Estimated by a model fitted to DFT

Q: What does ML-predicted r2SCAN+rVV10 give for P63/mmc PtSn(10-10) on Fm-3m Pt(111)?
A: The interfacial work of separation is 2.76 J m-2.

Q: What does ML-predicted r2SCAN+rVV10 give for the CrB-type nickel monoboride (110)/monoclinic Ni3Sn4(20-1) interface?
A: The interfacial work of separation is 2.58 J m-2.

Q: What does ML-predicted r2SCAN+rVV10 give for the tetragonal Pt3Ge(211)/rhombohedral nickel(II) sulfide (11-20) interface?
A: The interfacial work of separation is 1.87 J m-2.

Q: What does ML-predicted r2SCAN+rVV10 give for P6222 TaGe2(0001) on Cmcm CsCuO(110) (remark: this method failed a lab check: work of separation)?
A: The interfacial work of separation is 0.5 J m-2.

Q: What does ML-predicted r2SCAN+rVV10 give for the L10 NbIr(110)/tetragonal strontium disulfide (001) interface (remark: this method failed a lab check: work of separation)?
A: The interfacial work of separation is 3.02 J m-2.

Task: estimate the ML-predicted r2SCAN+rVV10 result for the cubic cobalt disilicide (110)/L12 VRh3(111) interface.
Answer: interfacial work of separation 4.62 J m-2

Task: estimate the ML-predicted r2SCAN+rVV10 result for the rock-salt holmium monosulfide (100)/rhombohedral GST124(0001) interface (remark: this method failed a lab check: work of separation).
Answer: interfacial work of separation 0.73 J m-2

Q: What does ML-predicted r2SCAN+rVV10 give for Pm-3m Ba3SnO(100) on P6/mmm YSi2(10-10)?
A: The interfacial work of separation is 1.39 J m-2.

Task: estimate the ML-predicted r2SCAN+rVV10 result for the orthorhombic zirconium digermanide (001)/orthorhombic dicalcium stannide (001) interface (remark: this method failed a lab check: work of separation).
Answer: interfacial work of separation 1.42 J m-2

Q: What does ML-predicted r2SCAN+rVV10 give for the trigonal dititanium oxide (0001)/orthorhombic GeAsSe(001) interface (remark: this method failed a lab check: work of separation)?
A: The interfacial work of separation is 2.45 J m-2.

Q: What does ML-predicted r2SCAN+rVV10 give for the tetragonal CoPt(001)/D0a TaNi3(010) interface?
A: The interfacial work of separation is 4.65 J m-2.

Q: What does ML-predicted r2SCAN+rVV10 give for the fcc nickel(100)/monoclinic tantalum diarsenide (20-1) interface?
A: The interfacial work of separation is 3.25 J m-2.

Q: What does ML-predicted r2SCAN+rVV10 give for the tetragonal diiron boride (101)/tetragonal zirconium trialuminide (001) interface?
A: The interfacial work of separation is 3.43 J m-2.

Q: What does ML-predicted r2SCAN+rVV10 give for Fd-3m ZnCr2O4(100) on Pm-3m BaSnO3(110)?
A: The interfacial work of separation is 2.1 J m-2.

Task: estimate the ML-predicted r2SCAN+rVV10 result for the hexagonal magnesium(10-11)/rhombohedral indium monoselenide (0001) interface (remark: this method failed a lab check: work of separation).
Answer: interfacial work of separation 0.38 J m-2

Task: estimate the ML-predicted r2SCAN+rVV10 result for the orthorhombic CaAg(010)/cubic lithium sulfide (111) interface (remark: this method failed a lab check: work of separation).
Answer: interfacial work of separation 0.54 J m-2